a film of Zr3Cu4Si2 on 3C-SiC(110) was studied in ML-r2SCAN, where its interface energy per unit area equals 1.92 J m⁻².
ZrAl3 on AlGaAs2(001) was studied in ML-r2SCAN, where its interface energy per unit area equals 0.87 J m⁻².
a film of Be5Au on AlGaN2(000-1) was studied in ML-r2SCAN, where its interface energy per unit area equals -0.80 J m⁻².
a film of YGa2 on GaSb(110) was studied in ML-r2SCAN, where its interface energy per unit area equals 0.53 J m⁻².
a film of W on GaN(10-10) was studied in ML-r2SCAN, where its interface energy per unit area equals 2.46 J m⁻².
a film of Ni2Si on CdS(10-10) was studied in ML-r2SCAN, where its interface energy per unit area equals 1.49 J m⁻².
a film of Pt3Sn on AlGaAs2(110) was studied in ML-r2SCAN, where its interface energy per unit area equals 0.06 J m⁻².
a film of ZrBi on AlGaN2(10-10) was studied in ML-r2SCAN, where its interface energy per unit area equals 0.20 J m⁻².
Within ML-r2SCAN, a film of NiSb2 on 3C-SiC(001) is found to have an interface energy per unit area of 1.65 J m⁻².
Within ML-r2SCAN, a film of YB2 on O-terminated diamond(001) is found to have an interface energy per unit area of -4.84 J m⁻².
a film of IrSn on 3C-SiC(001) was studied in ML-r2SCAN, where its interface energy per unit area equals 1.20 J m⁻².
a film of VP on F-terminated diamond(110) was studied in ML-r2SCAN, where its interface energy per unit area equals -3.00 J m⁻².
a film of VNi2Ga on In2AsP(001) was studied in ML-r2SCAN, where its interface energy per unit area equals 0.40 J m⁻².
a film of Ti2Pd3 on Ge(111) was studied in ML-r2SCAN, where its interface energy per unit area equals 0.12 J m⁻².
Within ML-r2SCAN, ZrOs2 on ZnS(001) is found to have an interface energy per unit area of 0.31 J m⁻².
Within ML-r2SCAN, a film of Ti3SiC2 on Cd2SeTe(110) is found to have an interface energy per unit area of -0.98 J m⁻².
a film of Pt3In on AlAs(001) was studied in ML-r2SCAN, where its interface energy per unit area equals -0.08 J m⁻².
Within ML-r2SCAN, a film of Hf5Si3 on N-terminated diamond(110) is found to have an interface energy per unit area of 4.77 J m⁻².
VPt2 on AlP(110) was studied in ML-r2SCAN, where its interface energy per unit area equals 0.64 J m⁻².
Within ML-r2SCAN, a film of ZrPd3 on CdS(000-1) is found to have an interface energy per unit area of 0.74 J m⁻².
Within ML-r2SCAN, Eu on GaN(000-1) is found to have an interface energy per unit area of -0.17 J m⁻².
Within ML-r2SCAN, a film of AuGa on InP(110) is found to have an interface energy per unit area of 0.59 J m⁻².
a film of CoAl on GaP(001) was studied in ML-r2SCAN, where its interface energy per unit area equals 1.29 J m⁻².
Within ML-r2SCAN, Zr5Si3 on 3C-SiC(110) is found to have an interface energy per unit area of 2.10 J m⁻².